# Estimates from a network trained on simulations for known or invented materials (not first-principles results)

ML-DFT (r2SCAN) predicts that Cs2PbP4O12 [I-4] has a distance to the next conduction band of 0.3 eV.
ML-DFT (r2SCAN) predicts that RbNdMo2O8 [P-3m1] has a distance to the next conduction band of 0.0 eV.